Surrogate-model predictions for possibly hypothetical materials (not first-principles results):

At the ML-r2SCAN level, the (201) surface of Sc2Ru5Si3 (P4/mbm) shows a work function Φ of 4.38 eV.